# Values estimated by a neural network (not first-principles results)

With ML-r2SCAN+rVV10 with HSE06 band edges, we obtain for cubic ZrO2(111) contacted by monoclinic HfTe3(001) (remark: this method failed a lab check) an electron barrier of 2.48 eV.

Calculations on the point defect Mn_Mg in monoclinic Mg2Te3Zn (No. 9) with ML-r2SCAN+rVV10 with HSE06 band edges (remark: further charges may be stable) yield a transition level above valence band (0/-1) of 2.74 eV.

Calculations on monoclinic CsLiO3Pu(001) (No. 11) (from the bulk band edges) with ML-DFT-r2SCAN yield an ionization potential of 2.17 eV.

Calculations on the Ge0.21875Si0.78125/Si heterojunction, (001) orientation, at the in-plane lattice constant of Si0.5Ge0.5 with ML-HSE06 + spin-orbit coupling (remark: this method failed a lab check) yield an electron barrier from the first layer into the second of -0.18 eV.

With ML-DFT-r2SCAN, we obtain for triclinic BaPdPr2S5 (No. 2) (at 300 K) an isotopically pure lattice thermal conductivity of 1.22 W/(m K).

Calculations on a crystalline Rh3Ti gate on a-HfO2, with 2 O/nm² at the interface with ML-DFT-r2SCAN (remark: a learned potential made the glass) yield a unrelaxed work of separation of 3.26 J/m².

With ML-DFT-r2SCAN, we obtain for rhombohedral Ag3F8Pd(10-11) (No. 166) a work function of 6.66 eV.

Calculations on Ni47Cu28B21Te4 glass (at.%) with ML-DFT-r2SCAN (remark: a learned potential made the glass) yield a formation energy of -0.04 eV/atom.

With ML-r2SCAN+rVV10, we obtain for the orthorhombic SrSn(010)/tetragonal Ni2B(101) interface (remark: this method failed a lab check) a work of separation of 2.01 J/m².

Calculations on tetragonal IrRhSn2Ti6V(101) (No. 131) with ML-RPBE yield an adsorption energy of CH3 by RPBE of -0.04 eV.

With ML-DFT-r2SCAN, we obtain for an isolated Co solute atom in cubic Zr (zirconium) (No. 229) a heat of solution from its element of 0.60 eV.

With ML-DFT-r2SCAN, we obtain for HfB2 on InGaP2(001) an interface energy of 1.45 J/m².

Calculations on hexagonal InN(10-10) contacted by fcc Au(100), fit 2 with ML-r2SCAN+rVV10 with HSE06 band edges (remark: this method failed a lab check) yield an electron barrier of -0.41 eV.

With ML-DFT-r2SCAN, we obtain for a dilute Fe solute in Ti (P63/mmc) a heat of solution from its element of 0.63 eV.

Calculations on tetragonal MnNaNd3O12Ti3 (No. 114) with ML-r2SCAN+U yield a mean electron mass of 1.30 electron masses.

With ML-DFT-r2SCAN, we obtain for tetragonal Ir2La9Mg4Zn10 (No. 139) a resistivity at 300 K of 131 μΩ cm.

Calculations on Si12As13Sb10Te65 glass (at.%) with ML-r2SCAN+D3 (remark: a learned potential made the glass) yield an estimated gap without tail states of 1.08 eV.

With ML-r2SCAN with HSE06 band edges, we obtain for Sn on In's site in In7GaO12 (C2/c) (remark: further charges may be stable) a transition level above valence band (0/-1) of 3.13 eV.

Calculations on cubic InSeSi (No. 198) with ML-DFT-r2SCAN yield a mean electron mass of 0.60 electron masses.

With ML-r2SCAN+rVV10, we obtain for monolayer arsenene on Zr(0001) a unrelaxed work of separation of 4.05 J/m².

Calculations on the ZnSe/Ge0.71875Si0.28125 heterojunction, (001) orientation, at the in-plane lattice constant of Si0.5Ge0.5 with ML-HSE06 + spin-orbit coupling (remark: this method failed a lab check) yield a hole barrier from the first layer into the second of -1.23 eV.

Calculations on tetragonal Fe3NiZn4 (No. 139) with ML-DFT-r2SCAN yield an estimated band gap of 0.00 eV.

Calculations on a film of CaAg on GaN(10-10) with ML-DFT-r2SCAN yield an interface energy of 0.46 J/m².

With ML-DFT-r2SCAN, we obtain for tetragonal Mg2Pd2Y (No. 139) a bulk modulus of 78 GPa.